Surrogate-model predictions

Q: What does ML-predicted HSE06 give for the Va_O–Nᵢ pair in α-quartz silica (space group #154)?
A: The association energy for (Va_O-Nᵢ)•• from Va_O•• + Nᵢ× (positive = bound) is 2.11 eV.